Estimates for ideal, clean interfaces

compound; functional; remark; work of separation [J/m²]
Ir(110)/Ru2B3(10-10) junction; ML-predicted r²SCAN+rVV10; -; 5
tetragonal YSi2(001)/Ni3P(110) junction; ML-predicted r²SCAN+rVV10; -; 2.9
P6/mmm ScB2(0001) on P63/mmc ZrNi3(0001); ML-predicted r²SCAN+rVV10; -; 5.8
CaAg(111)/FeRh(100) junction; ML-predicted r²SCAN+rVV10; -; 2.7
CoPt(100)/CaO2H2(0001) junction; ML-predicted r²SCAN+rVV10; this method failed a lab check: work of separation; 0.6
CuInTe2(103)/CuInO2(11-20) junction; ML-predicted r²SCAN+rVV10; -; 0.9
F-43m CdTe(111)A on R3m MoS2(0001); ML-predicted r²SCAN+rVV10; -; 0.3
YB2(10-11)/ScAlN2(010) [wurtzite (10-10)] junction; ML-predicted r²SCAN+rVV10; this method failed a lab check: work of separation; 3
TlSbTe2(0001)/YCuS2(001) junction; ML-predicted r²SCAN+rVV10; -; 0.3
Nb3Au(111)/fcc Co(111) junction; ML-predicted r²SCAN+rVV10; -; 4
ZrTe(11-20)/AgScSe2(0001) junction; ML-predicted r²SCAN+rVV10; this method failed a lab check: work of separation; 1.4
PdSi(111)/PtCoO2(01-12) junction; ML-predicted r²SCAN+rVV10; -; 2.7